Estimated by a model fitted to DFT

Task: estimate the ML-r2SCAN+rVV10 result for cubic Cu3Au (110) on antiperovskite Ti3AlN (111).
Answer: W_sep 3.55 J m-2

Q: What does ML-r2SCAN+rVV10 give for the indium (101)/alumina (11−20) (corundum structure) interface (remark: this method failed a lab check: a work of adhesion's change between two substrates)?
A: The W_sep is 0.6 J m-2.

Q: What does ML-r2SCAN+rVV10 give for hcp erbium (0001) on tetragonal molybdenum disilicide (001)?
A: The W_sep is 3.82 J m-2.

Task: estimate the ML-r2SCAN+rVV10 result for tetragonal MnIr (112) on cubic potassium chloride (100) (remark: this method failed a lab check: work of separation).
Answer: W_sep 0.63 J m-2

Task: estimate the ML-r2SCAN+rVV10 result for P-3m1 Ti2O(0001) on F-43m ZnS(110) (remark: this method failed a lab check: work of separation).
Answer: W_sep 2.74 J m-2

Task: estimate the ML-r2SCAN+rVV10 result for cubic niobium monoxide (110) on hexagonal CaIn2P2 (10-10) (remark: this method failed a lab check: work of separation).
Answer: W_sep 1.07 J m-2

Q: What does ML-r2SCAN+rVV10 give for P-62m TaN(10-11) on Pnma GdScO3(100) (remark: this method failed a lab check: work of separation)?
A: The W_sep is 2.45 J m-2.

Task: estimate the ML-r2SCAN+rVV10 result for cubic HfW2 (111) on orthorhombic disilicon dinitride oxide (100) (remark: this method failed a lab check: work of separation).
Answer: W_sep 3.98 J m-2

Q: What does ML-r2SCAN+rVV10 give for C15 YRh2 (111) on orthorhombic iron carbide (110)?
A: The W_sep is 3.12 J m-2.

Task: estimate the ML-r2SCAN+rVV10 result for I4/mmm TiH2(112) on Pnma Pd3B(001).
Answer: W_sep 2.88 J m-2

Task: estimate the ML-r2SCAN+rVV10 result for hexagonal yttrium diboride (10-10) on tetragonal molybdenum disilicide (001).
Answer: W_sep 4.24 J m-2

Task: estimate the ML-r2SCAN+rVV10 result for hexagonal holmium (10-10) on trigonal discandium carbide (0001).
Answer: W_sep 2.25 J m-2

Task: estimate the ML-r2SCAN+rVV10 result for the osmium (0001)/cadmium fluoride (111) (fluorite structure) interface (remark: this method failed a lab check: a work of adhesion's change between two substrates).
Answer: W_sep 1.15 J m-2

Task: estimate the ML-r2SCAN+rVV10 result for orthorhombic Y3Ge5 (011) on cubic TiIr3 (110).
Answer: W_sep 3.94 J m-2

Q: What does ML-r2SCAN+rVV10 give for Cmcm FeAl6(100) on P4/nmm HfSiS(001)?
A: The W_sep is 0.79 J m-2.

Q: What does ML-r2SCAN+rVV10 give for tetragonal Hf3Si2 (100) on fcc copper (110)?
A: The W_sep is 3.82 J m-2.

Q: What does ML-r2SCAN+rVV10 give for I-4 InPS4(100) on Fm-3m NiO(100)?
A: The W_sep is 0.61 J m-2.

Task: estimate the ML-r2SCAN+rVV10 result for P63/mmc Ti2AlN(0001) on I4/mmm MoSi2(110).
Answer: W_sep 5.06 J m-2

Task: estimate the ML-r2SCAN+rVV10 result for L21 Co2FeAl (110) on tetragonal Zr3Si (110).
Answer: W_sep 3.74 J m-2

Task: estimate the ML-r2SCAN+rVV10 result for Ce(001) on Si2N2O(010) (sinoite structure) (remark: this method failed its lab check).
Answer: W_sep 2.68 J m-2

Q: What does ML-r2SCAN+rVV10 give for δ-Ni2Si (100) on hcp osmium (0001)?
A: The W_sep is 4.43 J m-2.

Task: estimate the ML-r2SCAN+rVV10 result for triclinic Nb2Se9 (010) on orthorhombic Ba3P4 (010).
Answer: W_sep 0.88 J m-2

Task: estimate the ML-r2SCAN+rVV10 result for tetragonal Mn2Au (110) on tetragonal zirconium dihydride (112).
Answer: W_sep 2.2 J m-2

Q: What does ML-r2SCAN+rVV10 give for P63/mmc SrAgP(10-10) on Pnma MoO3(100)?
A: The W_sep is 0.67 J m-2.